Estimated by a model fitted to DFT

With surrogate r²SCAN+rVV10, we obtain for I4/mmm TiGa3(112) on I4/mmm MoSi2(001) a work of separation of 2.7 J/m².

With surrogate r²SCAN+rVV10, we obtain for a film of ScPt(110) (Pm-3m) on Ti5Si4(101) (P41212) a work of separation of 3 J/m².

Calculations on a film of TbZn(111) (Pm-3m) on Pt(111) (Fm-3m) with surrogate r²SCAN+rVV10 yield a work of separation of 4.6 J/m².

Calculations on a film of CoGe2(111) (Cmce) on Ca(110) (Fm-3m) with surrogate r²SCAN+rVV10 yield a work of separation of 2.4 J/m².